{"compound": "In3SiGeSbAs2", "space_group": "F-43m", "method": "ML-r²SCAN", "energy of formation [eV/atom]": -0.16}
{"compound": "Pt(001) on C(110) (diamond structure)", "method": "ML-r2SCAN+rVV10", "remark": "this method failed a lab check", "work of separation [J/m²]": 4.66}
{"compound": "Ag1 Hf2", "space_group": "I4/mmm, No. 139", "method": "ML-r²SCAN", "plasma frequency [eV]": 3.75}
{"compound": "film of SrTiO3 (110) (Pm-3m) on TaGe2 (0001) (P6222)", "method": "ML-r2SCAN+rVV10", "remark": "this method failed a lab check", "work of separation [J/m²]": 1.58}
{"compound": "H16 I6 N4 Zn1", "space_group": "P4/mnc, No. 128", "method": "ML-r2SCAN+rVV10", "shear modulus [GPa]": 7.3}
{"compound": "copper pyroarsenate", "space_group": "C2/m, No. 12", "system": "(11-1) slab, from the bulk band edges", "method": "ML-HSE", "ionization energy [eV]": 8.82}
{"compound": "Al3 H3 Mg2 O8", "space_group": "P-4m2, No. 115", "method": "ML-r²SCAN", "remark": "without LO-TO splitting", "top optical phonon [cm-1]": 3256}
{"compound": "Ba1 O8 Sb2 Zr1", "space_group": "P-3m1, No. 164", "system": "(0001) slab", "method": "ML-r²SCAN", "ionization energy [eV]": 5.66}